Output of a DFT surrogate for possibly hypothetical materials (not simulated directly):

## monoclinic Ga-Ag compound GaAg5(11-2) surface [C2/m, no. 12]
ML-RPBE results
adsorption energy of OOH calculated with the RPBE functional: 3.9 eV

## monoclinic Bi6ScZr3C6N3(001) surface [Pm, no. 6]
an ML model of the study of adsorption in HSE06+D4 (starting from r²SCAN's structures) results
ΔE_H* (HSE06+D4): 0.1 eV

## triclinic TlKSiSeS2(212) surface [P-1, no. 2]
an ML model of the study of adsorption in HSE06+D4 (starting from r²SCAN+rVV10's structures) results
ΔE_O* (HSE06+D4): 1.7 eV

## orthorhombic Y-Al-Ga compound YAlGa(101) surface [Pnma, no. 62]
an ML model of the study of adsorption in HSE06+D4 (starting from r²SCAN's structures) results
ΔE_ads(CO) at the HSE06-D4 level: -1.7 eV

## rhombohedral Sc-Mg-Pd-Zn compound Sc2MgPd4Zn(01-12) surface [R-3m, no. 166]
ML-RPBE results
adsorption energy of CO calculated with the RPBE functional: -0.9 eV

## Zr5Si2Sb [I4/mcm], (211) surface
an ML model of the study of adsorption in HSE06 (starting from r²SCAN's structures) results
HSE06 adsorption energy of CO: -3.2 eV

## hexagonal La-Al-Pt-In compound La3AlPt2In3(11-21) surface [P-62m, no. 189]
ML-RPBE results
RPBE adsorption energy of C: 2.8 eV

## Pb2Bi25ZrMnSe27 [Cm], (001) surface
ML-RPBE results
adsorption energy of OH calculated with the RPBE functional: 0.7 eV

## orthorhombic Y-Fe-Al compound Y6Fe2Al(105) surface [Immm, no. 71]
ML-RPBE results
adsorption energy of OOH calculated with the RPBE functional: 1.2 eV

## Lu2Hf3Si4 [Pnma], (011) surface
ML-r²SCAN results
H adsorption energy (r2SCAN): -1.2 eV

## SrNi2CoO4 [P21/m], (001) surface
ML-RPBE results
adsorption energy of CO calculated with the RPBE functional: -0.7 eV

## cubic iridium disulphide(110) surface [Pa-3, no. 205]
ML-r²SCAN results
adsorption energy of CO calculated with the r²SCAN functional: -1.7 eV